Values estimated by a neural network for materials that may not exist.

We ran ML-DFT-HSE06 on BaCaBi2Se5 (space group C2/m) and found that its estimated band gap is 1.59 eV. When K3Y3NpTe2S13 (space group P-1) is calculated with ML-DFT-HSE06, the estimated band gap is 2.02 eV.